Predictions of a model fitted to DFT for real and hypothetical materials:

[ML-RPBE] YIrB in Pbca, (001) surface: *OH adsorption energy ΔE from RPBE = -1.8 eV
[ML-r2SCAN+rVV10] HfSiS/single-layer PbI2 contact: rigid work of separation = 0.2 J/m^2
[ML-r2SCAN with HSE06's shift] (TiO2)0.621(Al2O3)0.228(La2O3)0.152 glass (remark: a learned potential made the glass; this method failed a lab check): estimated Tauc gap = 4.4 eV
[ML-r²SCAN] WB/GaP(110) interface: energy per unit interface area = 1.8 J/m^2
[ML-r²SCAN] MnIr3Ga2 in C2/m: estimated band gap = 0.0 eV
[ML-r2SCAN+rVV10] KAmS2 in Cm: ħω_p = 1.0 eV
[ML-HSE] BaCu2F6 in P4_2/mcm: clamped-ion dielectric permittivity ε(∞) = 2.4
[ML-r2SCAN+rVV10] amorphous Y52Al48 oxide (remark: a learned potential made the glass): modulus of elasticity in tension = 121 GPa
[ML-r2SCAN with HSE06's shift] amorphous Si61Sn24Ca15 oxide (remark: a learned potential made the glass; this method failed a lab check): estimated Tauc gap = 4.6 eV
[an ML model of a learned potential] As6Sb17Se45S32 glass (at.%): mass density ρm = 4.1 g cm⁻³
[ML-r2SCAN+rVV10] YBrNb2 in P-3m1: E_form = -0.5 eV atom⁻¹
[ML-r2SCAN+rVV10] SrCl2(111) grown on Ti2AlC(0001) (remark: this method failed a lab check): interface separation energy = 1.3 J/m^2
[ML-r2SCAN with HSE06 band edges] VPt2/AlSb(110) interface (remark: this method failed a lab check): Ec − EF at the interface = 1.0 eV
[ML-r2SCAN+rVV10] Rb2Sr2TeAsAu2 in P-1: conduction-band effective mass = 0.5 m_0
[ML-r2SCAN+rVV10] Mg4Ta3Au5(110) slab in P4/mmm: γ_surf = 1.6 J/m^2
[an ML model of a learned potential] Si0.54Mg0.46O1.38N0.1 glass: mass density ρm = 2.6 g cm⁻³
[ML-r²SCAN] ordered Sr0.75Ca0.25F2 in I4/mmm (remark: without LO-TO splitting): top zone-centre optical mode = 368 1/cm
[ML-r2SCAN+rVV10] HfGe2O6 in P1: E_form = -2.5 eV atom⁻¹
[ML-r²SCAN] hafnium in aluminum at 550 K: grain-boundary segregation free energy ΔG_seg = -0.3 eV
[ML-r²SCAN] Ba4AlIn2Ga in C2: ħω_p = 1.7 eV
[ML-HSE] La7C3I10 in P-1: estimated band gap = 0.1 eV
[ML-r2SCAN+D3] As11Sb8Te41Se40 glass (at.%) (remark: a learned potential made the glass): E_form = 0.0 eV atom⁻¹
[ML-r2SCAN+rVV10] TaIrTe4(001) grown on cubic ZnS(110) (remark: this method failed a lab check): interface separation energy = 0.3 J/m^2
[ML-GGA-PBEsol] CdCu2Si2(103) slab in I4/mmm: electron work function = 4.5 eV
[ML-HSE06 on a learned potential's paths] Ga2Se3 (gallium(III) selenide) in R-3c, V_{Se} migration, ion charge: -2, path: the easiest: activation energy for migration = 0.9 eV
[ML-RPBE] Ir2AsO5 in P21/c, (001) surface: hydrogen adsorption energy calculated with the RPBE functional = -0.5 eV
[ML-r²SCAN] I3O7F(110) slab in Cmmm: γ_surf = 0.2 J/m^2
[ML-HSE] NaMnP2O7 in P2_1/c: estimated band gap = 3.2 eV
[ML-r2SCAN with hybrid band edges] P0.7Mg0.3O2.05/GaN interface (remark: a learned potential made the glass; this method failed a lab check): CBM of P0.7Mg0.3O2.05 relative to GaN = 4.4 eV
[ML-HSE06+D3] SrBr2 (strontium bromide) in Pca2_1: estimated band gap = 5.7 eV
[ML-r²SCAN] IrAuIn3 in P2: ħω_p = 4.0 eV
[ML-r2SCAN+U] Nb2SnSe2O4 in C2/c (remark: without LO-TO splitting): top zone-centre optical mode = 744 1/cm